A fitted model's guesses for possibly hypothetical materials (not calculations).

Q: What does ML-DFT-HSE06 give for KYBe2S4 (R3m)?
A: The estimated electronic band gap is 2.8 eV.

Q: What does ML-r2SCAN+U give for Mn3AlGaRu2O14 (Pccm)?
A: The bulk modulus K is 204 GPa.

Task: estimate the ML-DFT-r2SCAN result for amorphous SiO2/HfO2 with a mixed-oxide dipole layer (75% Cs, 25% In) (remark: a learned potential made the glass; this method failed a lab check; the HfO2 is largely crystalline).
Answer: threshold voltage shift -1.82 V

Q: What does ML-r2SCAN with hybrid band edges give for 3C-SiC covered by a-Ge0.8Sc0.2O1.9 (remark: a learned potential made the glass; this method failed a lab check)?
A: The conduction band offset (Ge0.8Sc0.2O1.9 minus 3C-SiC) is 1.0 eV.

Task: estimate the ML-DFT-r2SCAN result for the point defect v_O× in AlBeLuO4 (Pnma, no. 62) (under oxygen-rich conditions).
Answer: formation enthalpy 7.1 eV

Q: What does ML-RPBE give for Sn6Fe6Y (10-11) (P6/mmm, no. 191)?
A: The E_ad of C using RPBE is 2.1 eV.

Task: estimate the ML-DFT-r2SCAN result for a-Hf0.84Zr0.1Bi0.06O1.97 (remark: a learned potential made the glass).
Answer: DC dielectric constant 20

Q: What does ML-DFT-r2SCAN give for In3Pt4Mg (I4/mmm, no. 139)?
A: The shear modulus is 49 GPa.

Task: estimate the ML model of a dielectric-dependent hybrid+SOC result for SrZrO3/LaGa0.75Sc0.25O3 on LaScO3(001) (remark: this method failed a lab check).
Answer: valence band lineup (SrZrO3 measured from LaGa0.75Sc0.25O3) -0.5 eV

Q: What does ML-DFT-r2SCAN give for Zr4Ti2Ga3GePd5 (C2)?
A: The bulk modulus K is 146 GPa.

Task: estimate the ML-DFT-r2SCAN result for GaZn2Sc (201) (Pnma, no. 62).
Answer: workfunction 4.1 eV

Q: What does ML-r2SCAN+rVV10 give for a-Li0.41As0.12Te0.47 (remark: a learned potential made the glass)?
A: The ΔE_form is -0.5 eV atom⁻¹.

Task: estimate the ML-r2SCAN+rVV10 with HSE06 band edges result for Re(0001) deposited on MgWO4(−111) (wolframite structure).
Answer: Schottky barrier height for electrons 0.9 eV

Q: What does ML-r2SCAN+rVV10 give for the dilute limit of Mg doping in carbon (P63/mmc, no. 194)?
A: The solution energy relative to the elemental solute is 6.5 eV.

Q: What does an ML model of a learned potential give for a-Ga0.06Ge0.18Te0.76?
A: The density is 5.4 g/cm³.

Task: estimate the ML-DFT-r2SCAN result for Ta4RbBrO13 (511) (Fmmm, no. 69).
Answer: γ_surf 0.8 J m-2

Task: estimate the ML-DFT-r2SCAN result for HfTaNbON4 (Cmc21) (at 300 K).
Answer: phonon thermal conductivity of the isotopically pure crystal 12 W/mK

Task: estimate the ML-DFT-r2SCAN result for ordered Mg0.4Zn0.6Se (I-4m2, no. 119).
Answer: electronic contribution to the dielectric constant from r2SCAN 5.4

Task: estimate the ML-DFT-r2SCAN result for barium tungsten oxide (I41/a, no. 88).
Answer: lattice contribution to the thermal conductivity at room temperature (directional average, single isotope per element, r2SCAN + BTE) 2.5 W/mK

Q: What does ML-HSE06+SOC give for the junction between InAlAs (In fraction 0.4375) and In0.0625Ga0.9375As0.4375Sb0.5625, coherently strained to (001)-oriented In0.3125Ga0.6875As (remark: this method failed a lab check)?
A: The conduction band lineup (In0.0625Ga0.9375As0.4375Sb0.5625 measured from In0.4375Al0.5625As) is -0.1 eV.

Q: What does ML-DFT-r2SCAN give for H2UMo2O10 (100) (P-1, no. 2)?
A: The ionisation energy is 8.5 eV.

Task: estimate the ML-r2SCAN with HSE06's shift result for amorphous Zr37Ge32Si31 oxynitride with 15% N (remark: a learned potential made the glass; this method failed a lab check).
Answer: estimated optical band gap E_g from the Tauc plot 4.4 eV

Q: What does ML-DFT-r2SCAN give for MgAg2GeS4 (Pmn21, no. 31) (absolute temperature 300 K)?
A: The phonon thermal conductivity of the isotopically pure crystal is 1.0 W/mK.

Q: What does ML-DFT-r2SCAN give for Tl3MnK4SiO10 (P-1, no. 2)?
A: The ε_s is 11.

Q: What does ML-DFT-r2SCAN give for ordered Ge0.125Sn0.875 (P-43m, no. 215)?
A: The electron-phonon resistivity at 300 K is 39 μΩ·cm.

Task: estimate the ML model of the study of a defect (r2SCAN+rVV10, against HSE06's band edges) result for the point defect F_Se in arsenic(III) selenide (P21/c, no. 14) (remark: further charges may be stable).
Answer: formation energy of the defect with the Fermi level at mid-gap, under growth conditions that favour it 1.1 eV

Task: estimate the ML-DFT-r2SCAN result for amorphous silicon sodium boron oxynitride (Na/(Si+Na+B) = 0.27, B/(Si+Na+B) = 0.05, N/(N+O) = 0.47) (remark: a learned potential made the glass).
Answer: DC dielectric constant 6.9

Q: What does ML-r2SCAN with HSE06 band edges give for the point defect v_Sn in Cu3SiSn6O17 (Pm, no. 6) (remark: further charges may be stable)?
A: The ε(0/-) − E_v is 1.3 eV.

Task: estimate the ML-DFT-r2SCAN result for SnMgCuS4 (Imma, no. 74).
Answer: electron-phonon resistivity at 300 K 66 μΩ·cm

Task: estimate the ML-r2SCAN+rVV10 result for SnCsPS4 (P21/m, no. 11).
Answer: hole mass 1.3 mₑ

Q: What does ML-r2SCAN+rVV10 with HSE06 band edges give for TaN(10-11) [P-62m] on top of FeAs2(010) (remark: this method failed a lab check)?
A: The Schottky barrier height for electrons is 0.3 eV.

Task: estimate the ML-r2SCAN+rVV10 result for a-In0.45Si0.37Ti0.18O1.78 (remark: a learned potential made the glass).
Answer: Young's modulus (Y) 92 GPa